Predictions of a model fitted to DFT for known or invented materials.

ML-r²SCAN run on Sr2Lu3AlSi4 (space group P2/c) finished: plasma frequency ωp = 1.6 eV